A fitted model's guesses for real and hypothetical materials (not calculations):

Compound	Space group	Functional	Long-wavelength limit of the optical refractive index n∞
SrCs6Br8	No. 148	ML-r2SCAN+rVV10 shifted to the HSE06 gap	1.65
Ag4SrF13	No. 140	ML-r2SCAN shifted to the HSE06 gap	1.97
Nb4CaBaO12	No. 123	ML-r2SCAN shifted to the HSE06 gap	2.28
C28H24AlN4O10	P21	ML-r2SCAN+rVV10 shifted to the HSE06 gap	1.76
Rh2Rb3Cl9	No. 31	ML-r2SCAN+rVV10 shifted to the HSE06 gap	1.92
LuLiO2	No. 62	ML-r2SCAN shifted to the HSE06 gap	1.83
BaCdS2	Cm	ML-r2SCAN shifted to the HSE06 gap	2.28
Mg3YAsP2	No. 160	ML-r2SCAN shifted to the HSE06 gap+SOC	2.89
C20H15N3O	No. 2	ML-r2SCAN+rVV10 shifted to the HSE06 gap	1.86
RhSbO4	Cmmm	ML-r2SCAN+U shifted to the HSE06 gap	2.36
GaCuAg2F7	No. 15	ML-r2SCAN shifted to the HSE06 gap	1.593
ThLiNaBr6	No. 163	ML-r2SCAN+rVV10 shifted to the HSE06 gap	1.82